Machine-learning estimates, not calculations

With ML-estimated hybrid DFT (HSE06), we obtain for a chlorine atom occupying a carbon lattice site neighboring an oxygen atom occupying a carbon lattice site in 4H-carborundum an E_bind for neutral defects (positive if bound) of 1.25 eV. With ML-hybrid DFT (HSE06), we obtain for a lanthanum atom occupying a hafnium lattice site neighboring an interstitial chromium atom in ferroelectric orthorhombic hafnium(IV) oxide an E_bind for neutral defects (positive if bound) of 3.62 eV. With ML-hybrid DFT (HSE06), we obtain for a phosphorus atom occupying a gallium lattice site neighboring interstitial nitrogen in alpha-gallium mononitride an E_bind for P_Ga^{+2} + N_i^{-1} -> (P_Ga-N_i)^{+1} (positive if bound) of 2.54 eV. With surrogate hybrid DFT (HSE06), we obtain for a tellurium atom occupying an oxygen lattice site neighboring interstitial oxygen in beta-gallium sesquioxide in No. 12 an E_bind for Te_O^{0} + O_i^{-2} -> (Te_O-O_i)^{-2} (positive if bound) of 0.72 eV.